- Cu3Au(111) on LiYF4(112) (scheelite structure): ML-r2SCAN+rVV10 with HSE06 band edges electron injection barrier 4.4 eV
- Nb$_{2}$WRe$_{5}$N$_{12}$ (space group Cm, monoclinic): ML-r²SCAN shear modulus G 146 GPa
- LaYO$_{3}$–SrGe$_{0.25}$Zr$_{0.75}$O$_{3}$ heterointerface (substrate: PrScO$_{3}$(001)): an ML model of a dielectric-dependent hybrid + SOC (remark: this method failed a lab check) valence band offset ΔE$_{v}$ (positive if lower in SrZr$_{0.75}$Ge$_{0.25}$O$_{3}$) 0.4 eV
- Dy$_{2}$Fe$_{10}$P$_{8}$Pd$_{2}$Pb (space group I4/mmm, tetragonal): ML-r²SCAN (remark: without LO-TO splitting) ω$_{max}$(Γ) 424 cm-1
- BaRhPtGe$_{2}$ (space group I-4m2, tetragonal): ML-r²SCAN shear modulus G 32 GPa
- V6GeSi (space group Pm-3), (221) surface: ML-r²SCAN work function φ 4.0 eV
- Mg$_{6}$Si$_{2}$SnO$_{12}$ (space group P-1, triclinic): ML-r²SCAN high-frequency dielectric constant 2.9
- Fr$_{2}$Na$_{2}$LiAlSb$_{5}$ (space group Ibam, orthorhombic): ML-r2SCAN+rVV10 B$_{0}$ 19 GPa